These calculated values have been blurred a little, so none is exact

zinc blende SiC, Al-for-Si substitution adjacent to a vacant Si site; approximate HSE06 (remark: Al_Si–v_Si(-1) can rearrange into a lower defect; Al_Si–v_Si can rearrange into a lower defect; v_Si can rearrange into a lower defect); pairing energy (Al_{Si}^- + Va_{Si}^0 -> (Al_{Si}-Va_{Si})^-, positive means attraction): 0.28 eV
β-Si3N4, Si antisite on the N site adjacent to a Si antisite on the N site; approximate HSE06; pairing energy (Si_{N}^- + Si_{N}^- -> (Si_{N}-Si_{N})^2-, positive means attraction): 0.28 eV
monoclinic Ga2O3, Li-for-Ga substitution adjacent to a Ti-for-Ga substitution; approximate HSE06; pairing energy (Fermi energy at the conduction band edge, positive means attraction): 0.65 eV
wurtzite GaN (space group P63mc, no. 186), P-for-N substitution adjacent to a P-for-N substitution; approximate HSE06; pairing energy (neutral defects, positive means attraction): 0.12 eV